Calculated results with some random noise added

monoclinic HfO2 [#14], N-Al pair (N_O–Al_Hf) by approximate hybrid DFT (HSE06) -> association energy ((Al_Hf–N_O) (q = +3) from Al_Hf (q = -1) + N_O (q = +4), positive = bound) 3.32 eV